| formula | method | result |
|---|---|---|
| Cmm2 V2MoO8(100) on P63/mmc BN(0001) | ML-r2SCAN+rVV10 with HSE06 band edges | band offset VBM(V$_2$MoO$_8$) − VBM(BN) -1.2 eV |
| P-3m1 Rb2PtC2(11-20) on F-43m InP(110) | ML-r2SCAN+rVV10 with HSE06 band edges | band offset VBM(Rb$_2$PtC$_2$) − VBM(InP) 0.7 eV |